ML-r2SCAN meta-GGA predicts that Cu2Sn intermetallic in Cmcm, No. 63 has a ρ_calc of 8.83 g cm⁻³. ML-r2SCAN+U gives MgNi4O5(O2)2 in P2/c, No. 13 a ρ_calc of 4.48 g cm⁻³. ML-r2SCAN meta-GGA predicts that C11Co4In9 in Cmmm, No. 65 has a ρ_calc of 6.79 g cm⁻³. ML-r2SCAN meta-GGA gives radium strontium tantalum oxide (Ra4SrTa3O12) in Im-3m, No. 229 a ρ_calc of 9.2 g cm⁻³. ML-r2SCAN+rVV10 predicts that Rb3ZnSn4 in Pmmn has a ρ_calc of 4.30 g cm⁻³. ML-r2SCAN meta-GGA predicts that Be13Si2P6 in I-43m, No. 217 has a ρ_calc of 2.21 g cm⁻³. ML-revTPSS predicts that Na3La2ScPt12 in I4/m has a ρ_calc of 14.0 g cm⁻³. ML-r2SCAN meta-GGA gives Ba2La5Y2Zn4 in I4/m a ρ_calc of 5.52 g cm⁻³. ML-HSEsol gives Hg2(NH2)F3 in P222_1, No. 17 a ρ_calc of 7.21 g cm⁻³. ML-r2SCAN meta-GGA gives Hf3TiB5 in C2/m a ρ_calc of 10.4 g cm⁻³. ML-r2SCAN meta-GGA gives Si4CN3 in Fm-3m, No. 225 a ρ_calc of 3.58 g cm⁻³. ML-r2SCAN meta-GGA gives CaIrIn4 intermetallic in Pmma, No. 51 a ρ_calc of 8.33 g cm⁻³.